Estimates for ideal, clean interfaces

[ML-estimated r²SCAN+rVV10] ScSe (100) covered by Pd (110): interface separation energy = 3.29 J m⁻²
[ML-estimated r²SCAN+rVV10] TiSe2 (0001) covered by Mo5Ge3 (101): interface separation energy = 1.58 J m⁻²
[ML-estimated r²SCAN+rVV10] cubic CdSe (111)A covered by Bi4Se3 (0001) (remark: this method failed a lab check: work of separation): interface separation energy = 0.4 J m⁻²
[ML-estimated r²SCAN+rVV10] AgI (110) covered by Nb3B2 (100) (remark: this method failed a lab check: work of separation): interface separation energy = 1.66 J m⁻²
[ML-estimated r²SCAN+rVV10] AlSb (100) covered by NdS2 (100): interface separation energy = 0.68 J m⁻²
[ML-estimated r²SCAN+rVV10] Sc2C (0001) covered by V (111): interface separation energy = 2.8 J m⁻²
[ML-estimated r²SCAN+rVV10] Pm-3m NbO(100) on Fm-3m LiF(100) (remark: this method failed a lab check: work of separation): interface separation energy = 0.62 J m⁻²
[ML-estimated r²SCAN+rVV10] Pt3Si (110) covered by Au (100): interface separation energy = 2.72 J m⁻²